orthorhombic BiCrTe₃(010) surface (Pnma, No. 62); ML-r²SCAN; r²SCAN adsorption energy of CO -0.49 eV